Estimated by a model fitted to DFT

| Crystal | Space group | Case | Functional | Remark | Result |
|---|---|---|---|---|---|
| CuAu-type InGaAs2 | - | defect pair of Mg on the Ga site and Mg on the In site, an ordered alloy | ML-HSE06 | shallow levels aren't counted | trap level Et − Ev (−1/−2) 0.23 eV |
| Si-I | - | defect pair of a Ni interstitial and a vanadium interstitial | surrogate HSE06 | - | E_bind (Fermi level in the middle of the gap, positive means attraction) 0.33 eV |
| InGaZnO4 | P2/m | Ta on Ga's site next to Zr on Zn's site, an ordered alloy | ML-predicted HSE06 | shallow levels aren't counted | trap level Et − Ev (+4/+2) 2.82 eV |
| sapphire (Al2O3) | - | defect pair of Mg on the Al site and Mo on the Al site | ML-estimated HSE06 | - | E_bind ((Mg(Al)–Mo(Al))′ formed from Mg(Al)′ + Mo(Al)^×, positive means attraction) 0.09 eV |
| beta-Si3N4 | - | defect pair of Ca on the Si site and the Si vacancy | ML-HSE06 | - | E_bind ((Ca(Si)–V(Si))^• formed from Ca(Si)^• + V(Si)^×, positive means attraction) 3.4 eV |
| m-ZrO2 | - | defect pair of B on the Zr site and Si on the Zr site | ML-HSE06 | - | E_bind ((B(Zr)–Si(Zr))^•• formed from B(Zr)^• + Si(Zr)^•, positive means attraction) 0.97 eV |
| zinc-blende ZnS | F-43m | defect pair of As on the S site and a F interstitial | ML-HSE06 | - | E_bind ((As(S)–F(i))^•• formed from As(S)^• + F(i)^•, positive means attraction) 0.78 eV |
| wurtzite AlN | - | defect pair of As on the N site and Li on the Al site | ML-estimated HSE06 | shallow levels aren't counted | trap level Et − Ev (+3/+2) 0.94 eV |
| HfZrO4 | Pc | Ti on Hf's site next to interstitial Cr, an ordered alloy | ML-predicted HSE06 | - | E_bind ((Ti(Hf)–Cr(i))′ formed from Ti(Hf)′ + Cr(i)^×, positive means attraction) 0.58 eV |
| ZnSe | F-43m | Sc migration by the interstitial mechanism, zinc-blende, charge +3 | estimated r2SCAN | - | migration barrier 1.34 eV |
| monoclinic Ga2O3 | - | defect pair of P on the Ga site and Zr on the Ga site | surrogate HSE06 | - | E_bind (Fermi level at the conduction band minimum, positive means attraction) 0.4 eV |
| zinc-blende ZnTe | F-43m | As diffusing interstitially, 1- charge state | ML-predicted r2SCAN | - | migration barrier 0.59 eV |
| tungstenite (WS2) | P63/mmc | defect pair of N on the S site and a Cu interstitial | ML-HSE06 | - | E_bind ((N(S)–Cu(i))^× formed from N(S)′ + Cu(i)^•, positive means attraction) 1.25 eV |
| cubic InP | F-43m | defect pair of Mo on the In site and Ti on the In site | ML-estimated HSE06 | - | E_bind ((Mo(In)–Ti(In))^× formed from Mo(In)^× + Ti(In)^×, positive means attraction) 0.26 eV |
| cubic BAs | F-43m | defect pair of C on the As site and Fe on the B site | ML-HSE06 | - | E_bind ((C(As)–Fe(B))′′ formed from C(As)′ + Fe(B)′, positive means attraction) 0.02 eV |
| ferroelectric orthorhombic HfO2 | - | defect pair of Al on the Hf site and Se on the O site | surrogate HSE06 | - | E_bind (Fermi level at the conduction band minimum, positive means attraction) 0.69 eV |
| cubic GaSb | - | defect pair of W on the Ga site and the Sb vacancy | ML-predicted HSE06 | shallow levels aren't counted | trap level Et − Ev (−1/−2) 0.74 eV |
| rock-salt MgO | Fm-3m | diffusion of the Te(O)-V(O) complex, 2+ charge state | estimated r2SCAN | - | migration barrier 3.28 eV |
| diamond-cubic Ge | Fd-3m | interstitial C next to interstitial Cu | estimated HSE06 | - | E_bind ((C(i)–Cu(i))′ formed from C(i)′ + Cu(i)^• + e⁻, positive means attraction) 1.02 eV |
| wurtzite ZnO | P63mc | defect pair of Mg on the Zn site and Te on the O site | ML-estimated HSE06 | - | E_bind (Fermi level at the valence band maximum, positive means attraction) 0.08 eV |
| bulk 2H-MoS2 | P63/mmc | Ru diffusing interstitially, 3+ charge state | surrogate HSE06 | - | migration barrier 1.47 eV |
| rhombohedral LaAlO3 | R-3c | defect pair of Mg on the La site and a H interstitial | ML-estimated HSE06 | shallow levels aren't counted | trap depth Ec − Et (0/−2) 0.69 eV |
| tetragonal GeO2 | - | defect pair of a Cr interstitial and a H interstitial | ML-estimated HSE06 | - | E_bind (neutral pair from neutral constituents, positive means attraction) 0.81 eV |
| cubic diamond (C) | - | defect pair of substitutional Si and a Co interstitial | surrogate HSE06 | shallow levels aren't counted | trap level Et − Ev (0/−1) 4.42 eV |
| cubic Cu2O | Pn-3m | defect pair of As on the O site and C on the O site | estimated HSE06 | shallow levels aren't counted | trap level Et − Ev (+1/0) 0.62 eV |
| rutile TiO2 | P42/mnm | diffusion of the Te(O)-V(O) complex, neutral charge state | ML-estimated r2SCAN | - | migration barrier 2.66 eV |
| wurtzite GaN | P63mc | defect pair of Cd on the Ga site and a C interstitial | ML-predicted HSE06 | - | E_bind (neutral pair from neutral constituents, positive means attraction) 2.44 eV |
| ceria (CeO2) | - | defect pair of Mg on the Ce site and a Cu interstitial | surrogate HSE06 | - | E_bind ((Mg(Ce)–Cu(i))^• formed from Mg(Ce)′ + Cu(i)^••, positive means attraction) 1.59 eV |
| orthorhombic NiSi | Pnma | diffusion of the Mo(Si)-V(Si) complex | estimated r2SCAN | - | migration barrier 1.76 eV |
| 3C-SiC | F-43m | As on C's site next to P on Si's site | surrogate HSE06 | - | E_bind ((As(C)–P(Si))^•• formed from As(C)^• + P(Si)^•, positive means attraction) -0.46 eV |
| hafnon (HfSiO4) | - | defect pair of As on the Si site and Cu on the Hf site | ML-predicted HSE06 | shallow levels aren't counted | trap level Et − Ev (−2/−4) 5.51 eV |
| zinc-blende GaAs | - | defect pair of Ge on the Ga site and In on the Ga site | estimated HSE06 | - | E_bind (Fermi level at the valence band maximum, positive means attraction) 0 eV |